# Learned estimates of DFT results for materials that may not exist

[ML-HSE] Sr4Bi3O3(BO3)3(CO3) (P6_3): high-frequency dielectric constant ε_∞ = 3.6